A fitted model's guesses:

TmLuNiS4O16 [R3] by ML-r2SCAN+U → effective mass (holes) 18.3 m_0
C12H14Br2CdP2 [P21/c] by ML-r2SCAN+rVV10 → effective mass (holes) 4.0 m_0
MgTa2O6 (magnesium tantalate) [P321] by ML-r²SCAN → effective mass (holes) 3.3 m_0
Na8CrTe2O13 [P-1] by ML-r²SCAN → effective mass (holes) 22.3 m_0
NaCaMnH6 [F-43m] by ML-r2SCAN+rVV10 → effective mass (holes) 15.0 m_0
HoSiO4 [I41/a] by ML-r2SCAN+U → effective mass (holes) 4.4 m_0
ZnCd3Te4 [C2/m] by an ML model of a calculation of effective masses (r2SCAN on HSE06's structure, without spin-orbit coupling) → average hole effective mass 0.52 m_0
Mo2Tc2O13 [Cmc21] by ML-r2SCAN+U → effective mass (holes) 6.0 m_0
Cs2TiO(N2O7) [P212121] by ML-r²SCAN → effective mass (holes) 41 m_0
LiPrZnTe3 [Cmcm] by ML-r2SCAN+rVV10 → effective mass (holes) 0.54 m_0
PdZrF6 [Fm-3m] by ML-r²SCAN → effective mass (holes) 12.1 m_0
Ag2ZnBr4 [Pmm2] by ML-r2SCAN+rVV10 → effective mass (holes) 1.34 m_0
Zn3FeInO6 [R3m] by ML-r2SCAN+U → effective mass (holes) 3.17 m_0
Li3SeBr3O7 [Fmm2] by ML-r2SCAN+rVV10 → effective mass (holes) 3.3 m_0
C3H6VI2NS2 [C2/c] by ML-r2SCAN+rVV10 → effective mass (holes) 4.6 m_0
CsKRbNaC2O6 [P-1] by ML-r2SCAN+rVV10 → effective mass (holes) 8.9 m_0
Rb2MoCl6 [I-43m] by ML-r2SCAN+U+rVV10 → effective mass (holes) 4.2 m_0
SrZnNi2F8 [P2/m] by ML-r2SCAN+U → effective mass (holes) 12.2 m_0
BiScGeO5 [C2/c] by ML-r²SCAN → effective mass (holes) 1.34 m_0
Tl2Co(GeO3)2 [P-1] by ML-r2SCAN+U → effective mass (holes) 6.7 m_0
H23C16N15 [Pban] by ML-r2SCAN+rVV10 → effective mass (holes) 6.2 m_0
Rb8MoWF20 [P-1] by ML-r²SCAN → effective mass (holes) 30.1 m_0
C18H16Sn [C2/c] by ML-r2SCAN+rVV10 → effective mass (holes) 6.7 m_0
C8H9ClAg6O [P-1] by ML-r2SCAN+rVV10 → effective mass (holes) 1.89 m_0
GaAlS3 [P321] by ML-r2SCAN+rVV10 → effective mass (holes) 1.96 m_0
Sr2GdTeO3F5 [P21/m] by ML-r²SCAN → effective mass (holes) 6.5 m_0
Ca3CoScO6 [R-3c] by ML-r2SCAN+U → effective mass (holes) 3.8 m_0
CaLaSiPS6 [R3] by ML-r²SCAN → effective mass (holes) 2.80 m_0
Bi2VTe4 [R-3m] by ML-r2SCAN+rVV10 → effective mass (holes) 2.16 m_0
Cd6Ga9Cu6P11Se14 [P222] by ML-r2SCAN+rVV10 → effective mass (holes) 0.85 m_0
KVH2Cl8 [P-1] by ML-r2SCAN+rVV10 → effective mass (holes) 3.6 m_0
La4CrMoO12 [R-3] by ML-r²SCAN → effective mass (holes) 4.7 m_0